ML-r2SCAN+rVV10 with HSE06 band edges predicts that monoclinic Rb<sub>2</sub>PaF<sub>7</sub>(001)/tetragonal bismuth oxyselenide (101) has a valence offset (film less substrate) of -4.7 eV.

ML-r2SCAN+rVV10 with HSE06 band edges gives rhombohedral indium fluoride (0001)/trigonal calcium metaantimonate (10-11) a valence offset (film less substrate) of -1.8 eV.

ML-r2SCAN+rVV10 with HSE06 band edges predicts that orthorhombic lanthanum yttrium oxide (110)/hexagonal hafnium diselenide (0001) has a valence offset (film less substrate) of -0.3 eV.

ML-r2SCAN+rVV10 with HSE06 band edges predicts that kesterite-type Cu<sub>2</sub>ZnGeTe<sub>4</sub>(100)/cubic silicon(100), coincidence cell 2 has a valence offset (film less substrate) of 0.4 eV.

ML-r2SCAN+rVV10 with HSE06 band edges gives indium monoselenide (0001) (P6<sub>3</sub>/mmc)/4H silicon carbide (10-10) a valence offset (film less substrate) of 0.7 eV.

ML-r2SCAN+rVV10 with HSE06 band edges predicts that cubic titanium nickel tin (110)/tetragonal lithium cyanamide (101) has a valence offset (film less substrate) of 2.3 eV.

ML-r2SCAN+rVV10 with HSE06 band edges gives I-42m Cu2CdSnS4(001) on Pca21 ZrO2(100) a valence offset (film less substrate) of 3.2 eV.

ML-r2SCAN+rVV10 with HSE06 band edges gives Fm-3m KF(100) on F-43m AlSb(110) a valence offset (film less substrate) of -5.0 eV.